Machine-learning estimates, not calculations

Task: estimate the estimated r²SCAN+rVV10 result for a film of LaCuOSe (101) on As₂Te₃ (100).
Answer: work of separation 0.64 J/m²

Q: What does estimated r²SCAN+rVV10 give for Fd-3m LiGa(111) on P-3c1 Mg4Ta2O9(0001) (remark: this method failed a lab check: work of separation)?
A: The work of separation is 1.33 J/m².

Task: estimate the estimated r²SCAN+rVV10 result for Ir (001) in contact with VC (001) (remark: this method has passed no lab check, and failed one on pairs that react).
Answer: work of separation 3.83 J/m²

Q: What does estimated r²SCAN+rVV10 give for Na (110) in contact with Pd-terminated PdCoO₂ (0001) (remark: this method has passed no lab check, and failed one on pairs that react)?
A: The work of separation is 1.87 J/m².

Q: What does estimated r²SCAN+rVV10 give for a film of Pa (110) on CuAl (112̄)?
A: The work of separation is 3.2 J/m².

Task: estimate the estimated r²SCAN+rVV10 result for a film of NiB (111) on OsAl₂ (001) (remark: this method failed a lab check: work of separation).
Answer: work of separation 2.85 J/m²

Task: estimate the estimated r²SCAN+rVV10 result for Fm-3m MgO(100) on R-3m KHoS2(0001).
Answer: work of separation 0.19 J/m²

Q: What does estimated r²SCAN+rVV10 give for a film of CuBSe₂ (110) on CuPN₂ (110)?
A: The work of separation is 0.65 J/m².

Task: estimate the estimated r²SCAN+rVV10 result for Immm CsO(011) on I41/a SrMoO4(101).
Answer: work of separation 0.49 J/m²

Q: What does estimated r²SCAN+rVV10 give for P63/mmc Re(0001) on C2/m TaSb2(001)?
A: The work of separation is 3.79 J/m².

Q: What does estimated r²SCAN+rVV10 give for Sb (0001) in contact with B₂O₃ (011̄1) (remark: this method failed a lab check: a work of adhesion's change between two substrates)?
A: The work of separation is 0.19 J/m².

Q: What does estimated r²SCAN+rVV10 give for a film of hexagonal MoTe₂ (0001) on Mg₃Nb₆O₁₁ (101̄0)?
A: The work of separation is 0.56 J/m².